cubic NaBr (100)/α-Pt₂Si (101) junction; ML-r2SCAN+rVV10 (remark: this method failed a lab check); work of separation W_sep: 0.56 J m-2
Ge₄Si₄Y₃ (Immm), (1 0 3) surface plane; ML-r2SCAN meta-GGA; work function φ: 4.03 eV
film of Sc₂Pt on InGaP₂ (001); ML-r2SCAN meta-GGA; interfacial energy γ: -0.77 J m-2
Ag₃Au₃Mg₁₀ (P-62m); ML-r2SCAN meta-GGA; predicted energy gap: 0.00 eV
glassy (HfO₂)₀.₇₄₃(Al₂O₃)₀.₀₉₃(SiO₂)₀.₁₆₄; ML-r2SCAN+rVV10 (remark: a learned potential made the glass); per-atom formation energy: -3.52 eV per atom
Cd (0001) on MgAl₂O₄ (001) (spinel structure); ML-r2SCAN+rVV10 (remark: this method failed a lab check); work of separation W_sep: 0.47 J m-2
As₃₂Ge₂₃Zr (C2/m), (0 0 1) surface plane; ML-r2SCAN meta-GGA; surface energy: 0.22 J m-2
Co2GaAl (P4/mmm), Ga and Co on each other's sites, charge: 0; ML-r2SCAN meta-GGA; total energy change on exchanging the positions of two nearby atoms: 2.04 eV
InK₃Se₃ (C2/m), (1 0 0) surface plane, from the bulk band edges; ML-HSE06 hybrid DFT; E_vac − E_VBM: 4.48 eV
Ag₅BaGa₂ (Immm), neutral Ag monovacancy, Ag-rich conditions; ML-r2SCAN meta-GGA; energy of formation: 0.58 eV
GeMo₆Se₁₀ (P4mm); ML-HSE06 hybrid DFT; predicted energy gap: 0.14 eV
As₄Cs₅InTe₁₂ (P4₂/m); ML-r2SCAN+rVV10; electron band mass: 0.54 m_0
F₈NaPu₂ (C2/m); ML-r2SCAN+U; plasma frequency: 0.40 eV
junction between PbTi₀.₇₅Hf₀.₂₅O₃ and CaTi₀.₅Hf₀.₅O₃, (001) orientation, at the in-plane lattice constant of BaTiO₃; an ML model of a dielectric-dependent hybrid+SOC (remark: this method failed a lab check); conduction band offset (CaHf₀.₅Ti₀.₅O₃ relative to PbHf₀.₂₅Ti₀.₇₅O₃): 1.07 eV
Al₄IrO₈ (P4₂/nnm); ML-r2SCAN meta-GGA; average lattice thermal conductivity κ_L at room temperature without isotope scattering (Boltzmann transport equation, r2SCAN): 23.3 W/m·K
BiI₂LaNi₂O₁₂ (F-43m); ML-r2SCAN+U+rVV10; static k value: 16.7
Al₁₄Ca₃In₂O₃₀Sr₃ (P4/mnc); ML-r2SCAN meta-GGA; static k value: 10.8
Ba₁₁Se₂₉SnTa₆Te₂ (C2), 300 K; ML-r2SCAN+rVV10; κ_L (isotopically pure): 0.46 W/m·K
AlErF₆ (R-3m); ML-HSE06 hybrid DFT (remark: 4f levels left out); predicted energy gap: 9.86 eV
C₂H₅N₄O₃PZn (C2/c); ML-r2SCANh; ε_∞: 2.54
CdEuSn (P6₃mc); ML-r2SCAN meta-GGA; predicted energy gap: 0.00 eV
glassy SiO₂–Sc₂O₃–Y₂O₃ (86.4 mol% SiO₂, 9.1 mol% Sc₂O₃, 4.5 mol% Y₂O₃); an ML model of a learned potential; density: 2.60 g/cm³
CaGa₄Pt₈Si₄Sr₃ (Fm-3m); ML-r2SCAN meta-GGA; formation energy per atom: -0.86 eV per atom
Co₃CrMg₂S₂₇Sm₁₀ (P-4m2), (1 1 2) surface plane; an ML model of the study of adsorption in HSE06 (starting from r2SCAN's structures); energy of adsorption of CO from the Heyd–Scuseria–Ernzerhof (HSE06) functional: -0.90 eV
Li2Sc8Mn2WTe3O24 (R3m); ML-r2SCAN+U; predicted energy gap: 1.77 eV
film of CrB on GaP (100); ML-r2SCAN with HSE06 band edges (remark: this method failed a lab check); electron Schottky barrier: 1.14 eV
Im-3m Nb(110) on R-3m La2GeI2(0001); ML-r2SCAN+rVV10 (remark: this method failed a lab check); work of separation W_sep: 0.89 J m-2
AlHfIn (P-62m); ML-r2SCAN meta-GGA; plasma frequency: 2.44 eV
LaPS₄ (I4₁/acd), interstitial H atom, defect formation energy minimized over growth conditions; ML-r2SCAN+rVV10 with HSE06 band edges (remark: further charges may be stable); formation energy for E_F in the middle of the band gap: 1.46 eV
crystalline HfMoN₂/a-Al₂O₃ interface, with 4.5 interfacial O atoms per nm²; ML-r2SCAN meta-GGA (remark: a learned potential made the glass); work of separation with slabs frozen at the interface geometry: 4.24 J m-2
F₃InNa (C2/m), (4 0 -3) surface plane; ML-r2SCAN meta-GGA; E_vac − E_VBM: 6.12 eV
Ga₃Pt₅ (Cmmm), (Ga_Pt + Pt_Ga) defect complex, charge: 0; ML-r2SCAN meta-GGA; total energy change on exchanging the positions of two nearby atoms: 1.13 eV